Surrogate-model predictions for materials that may not exist (not first-principles results).

1. ZrPt3 on top of ZnO(0001): ML-r2SCAN with HSE06 band edges (remark: this method failed a lab check) barrier height ΦBp 2.91 eV
2. Sc3CoC4 on H-terminated diamond(001): ML-r2SCAN with HSE06 band edges (remark: this method failed a lab check) barrier height ΦBp 0.93 eV
3. Ni2In on InAs(001): ML-r2SCAN with HSE06 band edges (remark: this method failed a lab check) barrier height ΦBp 0.62 eV
4. YGa2 on top of BAs(001): ML-r2SCAN with HSE06 band edges (remark: this method failed a lab check) barrier height ΦBp 0.68 eV
5. ScPt3 on top of β-Ga2O3(001): ML-r2SCAN with HSE06 band edges (remark: this method failed a lab check) barrier height ΦBp 3.88 eV
6. Ru on top of O-terminated diamond(111): ML-r2SCAN with HSE06 band edges (remark: this method failed a lab check) barrier height ΦBp 1.56 eV
7. NiSb2 on Ga2AsSb(001): ML-r2SCAN with HSE06 band edges (remark: this method failed a lab check) barrier height ΦBp 0.14 eV
8. HfC on top of ZnO(000-1): ML-r2SCAN with HSE06 band edges (remark: this method failed a lab check) barrier height ΦBp 2.57 eV
9. ScPd2Ga on top of β-Ga2O3(100): ML-r2SCAN with HSE06 band edges (remark: this method failed a lab check) barrier height ΦBp 4.10 eV
10. Au3Cu on ZnO(000-1): ML-r2SCAN with HSE06 band edges (remark: this method failed a lab check) barrier height ΦBp 1.57 eV
11. TaS2 on top of F-terminated diamond(110): ML-r2SCAN with HSE06 band edges (remark: this method failed a lab check) barrier height ΦBp 4.00 eV
12. RhSn on top of InP(110): ML-r2SCAN with HSE06 band edges (remark: this method failed a lab check) barrier height ΦBp 0.94 eV
13. Sn4As3 on top of ZnO(0001): ML-r2SCAN with HSE06 band edges (remark: this method failed a lab check) barrier height ΦBp 2.89 eV
14. ReB2 on top of 3C-SiC(110): ML-r2SCAN with HSE06 band edges (remark: this method failed a lab check) barrier height ΦBp 1.77 eV
15. AuGa2 on top of O-terminated diamond(111): ML-r2SCAN with HSE06 band edges (remark: this method failed a lab check) barrier height ΦBp 1.27 eV
16. YRh5 on CdSe(0001): ML-r2SCAN with HSE06 band edges (remark: this method failed a lab check) barrier height ΦBp 1.91 eV
17. PtSn2 on top of diamond(110): ML-r2SCAN with HSE06 band edges (remark: this method failed a lab check) barrier height ΦBp 1.16 eV
18. PdSb2 on Ge(001): ML-r2SCAN with HSE06 band edges (remark: this method failed a lab check) barrier height ΦBp -0.02 eV
19. ErAu on top of β-Ga2O3(010): ML-r2SCAN with HSE06 band edges (remark: this method failed a lab check; 4f levels left out) barrier height ΦBp 4.16 eV
20. Ni2In on top of 6H-SiC(000-1): ML-r2SCAN with HSE06 band edges (remark: this method failed a lab check) barrier height ΦBp 1.62 eV
21. V3Ge on top of AlGaN2(10-10): ML-r2SCAN with HSE06 band edges (remark: this method failed a lab check) barrier height ΦBp 2.56 eV
22. Pd5B2 on top of 6H-SiC(0001): ML-r2SCAN with HSE06 band edges (remark: this method failed a lab check) barrier height ΦBp 1.60 eV
23. Zr2Pd on top of Si(001), with segregated Ag: ML-r2SCAN with HSE06 band edges (remark: this method failed a lab check) barrier height ΦBp 0.86 eV
24. Ti3Sb on InGaP2(001): ML-r2SCAN with HSE06 band edges (remark: this method failed a lab check) barrier height ΦBp 1.01 eV